A fitted model's guesses for possibly hypothetical materials (not first-principles results):

Task: estimate the ML-r2SCAN with HSE06 band edges result for the point defect V(Sn) in SnZnF4 (space group C2/c) (Δμ at the growth limit of lowest defect ΔHf) (remark: further charges may be stable).
Answer: defect formation energy E^f for a mid-gap Fermi level -0.01 eV

Q: What does ML-r2SCAN+rVV10 with HSE06 band edges give for the point defect V(Te) in silver aluminum ditelluride (AgAlTe2) (space group Cc) (Δμ at the growth limit of lowest defect ΔHf) (remark: further charges may be stable)?
A: The defect formation energy E^f for a mid-gap Fermi level is 2.08 eV.

Task: estimate the ML-r2SCAN+rVV10 with HSE06 band edges result for Se on Cl's site in Cs5Nb2S4Cl9 (space group Immm) (in the growth that favours it most) (remark: further charges may be stable).
Answer: defect formation energy E^f for a mid-gap Fermi level 0.92 eV

Task: estimate the ML model of the study of a defect (r2SCAN+rVV10, against HSE06's band edges, with one trapped carrier's self-interaction removed) result for the point defect O(Cl) in AlTl4Br3Cl4 (space group P63) (remark: further charges may be stable).
Answer: defect formation energy at mid-gap under the most favorable growth conditions 1.18 eV

Task: estimate the ML-r2SCAN with HSE06 band edges result for a Ho-for-Na substitution in Na3BP2 (space group P21/c) (in the growth that favours it most) (remark: further charges may be stable).
Answer: defect formation energy E^f for a mid-gap Fermi level 2.58 eV

Q: What does ML-r2SCAN with HSE06 band edges give for the point defect Hf(i) in Hf3Ra4Se10 (space group I4/mmm) (Δμ at the growth limit of lowest defect ΔHf) (remark: further charges may be stable)?
A: The defect formation energy E^f for a mid-gap Fermi level is -0.70 eV.

Q: What does ML-r2SCAN+rVV10 with HSE06 band edges give for the point defect Cu(i) in CaSr2P2 (space group Ibam) (Δμ at the growth limit of lowest defect ΔHf) (remark: further charges may be stable)?
A: The defect formation energy E^f for a mid-gap Fermi level is 0.97 eV.

Q: What does ML-r2SCAN with HSE06 band edges give for the point defect H(i) in Ta6Sr3Si4O26 (space group P-62m) (Δμ at the growth limit of lowest defect ΔHf) (remark: further charges may be stable)?
A: The defect formation energy E^f for a mid-gap Fermi level is -0.46 eV.

Q: What does ML-r2SCAN with HSE06 band edges give for the point defect Sn(Sb) in RuNbSb (space group F-43m) (Δμ at the growth limit of lowest defect ΔHf) (remark: further charges may be stable)?
A: The defect formation energy E^f for a mid-gap Fermi level is 0.23 eV.

Q: What does ML-r2SCAN+rVV10 with HSE06 band edges give for the point defect N(S) in boron disulfide (BS2) (space group P21/c) (Δμ at the growth limit of lowest defect ΔHf) (remark: further charges may be stable)?
A: The defect formation energy E^f for a mid-gap Fermi level is 2.08 eV.

Task: estimate the ML-r2SCAN with HSE06 band edges result for a Pr substitutional on In in GaInCu2S4 (space group I-4, tetragonal) (in the growth that favours it most) (remark: further charges may be stable).
Answer: defect formation energy E^f for a mid-gap Fermi level 1.30 eV

Q: What does an ML model of the study of a defect (r2SCAN, against HSE06's band edges) give for the point defect S(i) in FeAs4 (space group C2/c) (remark: further charges may be stable)?
A: The defect formation energy at mid-gap under the most favorable growth conditions is 2.66 eV.

Q: What does ML-r2SCAN with HSE06 band edges give for the point defect V(Ge) in Mg2GeTe4 (space group Pnma) (Δμ at the growth limit of lowest defect ΔHf) (remark: further charges may be stable)?
A: The defect formation energy E^f for a mid-gap Fermi level is 1.71 eV.

Task: estimate the ML-r2SCAN with HSE06 band edges result for the point defect Cd(Ag) in AuAg3SeS (space group I213) (Δμ at the growth limit of lowest defect ΔHf) (remark: further charges may be stable).
Answer: defect formation energy E^f for a mid-gap Fermi level 0.48 eV

Task: estimate the ML-r2SCAN+rVV10 with HSE06 band edges result for the point defect H(i) in RhNaP2O7 (space group P21/c) (Δμ at the growth limit of lowest defect ΔHf) (remark: further charges may be stable).
Answer: defect formation energy E^f for a mid-gap Fermi level 1.32 eV

Task: estimate the ML model of the study of a defect (r2SCAN+rVV10, against HSE06's band edges) result for the point defect Ca(i) in Be12MgC5N2 (space group I-4m2) (remark: further charges may be stable).
Answer: defect formation energy at mid-gap under the most favorable growth conditions 7.69 eV

Q: What does ML-r2SCAN with HSE06 band edges give for the point defect Dy(Ca) in Ca3GeO (space group Pm-3m) (Δμ at the growth limit of lowest defect ΔHf) (remark: further charges may be stable)?
A: The defect formation energy E^f for a mid-gap Fermi level is 0.34 eV.

Task: estimate the ML model of the study of a defect (r2SCAN, against HSE06's band edges) result for the point defect Sc(Ti) in Ti3AlNdPb2SrO12 (space group C2/c) (remark: further charges may be stable).
Answer: defect formation energy at mid-gap under the most favorable growth conditions -0.01 eV

Task: estimate the ML-r2SCAN with HSE06 band edges result for the point defect C(P) in SnBeAsP (space group Cc) (Δμ at the growth limit of lowest defect ΔHf) (remark: further charges may be stable).
Answer: defect formation energy E^f for a mid-gap Fermi level 2.08 eV

Q: What does ML-r2SCAN with HSE06 band edges give for a K-for-Zn substitution in ZnSiAsP (space group I212121) (in the growth that favours it most) (remark: further charges may be stable)?
A: The defect formation energy E^f for a mid-gap Fermi level is 3.32 eV.

Task: estimate the ML model of the study of a defect (r2SCAN, against HSE06's band edges) result for the point defect F(i) in Ga8SbAs7 (space group F-43m) (remark: further charges may be stable).
Answer: defect formation energy at mid-gap under the most favorable growth conditions 1.22 eV

Q: What does an ML model of the study of a defect (r2SCAN+rVV10, against HSE06's band edges) give for Ru on Sb's site in SbS2 (space group C2/m) (remark: further charges may be stable)?
A: The defect formation energy at mid-gap under the most favorable growth conditions is 1.73 eV.

Task: estimate the ML model of the study of a defect (r2SCAN, against HSE06's band edges) result for the point defect Lu(i) in lutetium aluminium garnet (Lu3Al5O12) (space group Ia-3d) (remark: further charges may be stable).
Answer: defect formation energy at mid-gap under the most favorable growth conditions 3.70 eV

Task: estimate the ML-r2SCAN with HSE06 band edges result for the point defect Ni(Sc) in Ga7ScN8 (space group Cm) (Δμ at the growth limit of lowest defect ΔHf) (remark: further charges may be stable).
Answer: defect formation energy E^f for a mid-gap Fermi level 2.28 eV

Q: What does ML-r2SCAN with HSE06 band edges give for the point defect Rb(i) in RbTe2O6 (space group C2/m) (Δμ at the growth limit of lowest defect ΔHf) (remark: further charges may be stable)?
A: The defect formation energy E^f for a mid-gap Fermi level is 2.13 eV.

Task: estimate the ML model of the study of a defect (r2SCAN, against HSE06's band edges) result for Cr on Zn's site in Zn4Ta2O9 (space group P-3c1) (remark: further charges may be stable).
Answer: defect formation energy at mid-gap under the most favorable growth conditions -0.65 eV

Q: What does ML-r2SCAN with HSE06 band edges give for the point defect H(i) in Cu3Au3P2S8 (space group P1) (Δμ at the growth limit of lowest defect ΔHf) (remark: further charges may be stable)?
A: The defect formation energy E^f for a mid-gap Fermi level is 1.52 eV.

Q: What does ML-r2SCAN+rVV10 with HSE06 band edges give for the point defect Co(Cd) in SnCdCu2Te3S (space group Cm) (Δμ at the growth limit of lowest defect ΔHf) (remark: further charges may be stable)?
A: The defect formation energy E^f for a mid-gap Fermi level is 0.70 eV.

Task: estimate the ML model of the study of a defect (r2SCAN, against HSE06's band edges, with one trapped carrier's self-interaction removed) result for N on O's site in GeB4O7 (space group Pmn21) (remark: further charges may be stable).
Answer: defect formation energy at mid-gap under the most favorable growth conditions 0.57 eV

Task: estimate the ML-r2SCAN+rVV10 with HSE06 band edges result for interstitial H in Ba2MgBi2 (space group Cmc21) (in the growth that favours it most) (remark: further charges may be stable).
Answer: defect formation energy E^f for a mid-gap Fermi level 1.04 eV

Q: What does an ML model of the study of a defect (r2SCAN+rVV10, against HSE06's band edges) give for the point defect Ir(i) in As2Se2S (space group C2/m) (remark: further charges may be stable)?
A: The defect formation energy at mid-gap under the most favorable growth conditions is 2.28 eV.

Task: estimate the ML model of the study of a defect (r2SCAN, against HSE06's band edges) result for the point defect V(O) in SrSiP2O8 (space group C2/m) (remark: further charges may be stable).
Answer: defect formation energy at mid-gap under the most favorable growth conditions 1.54 eV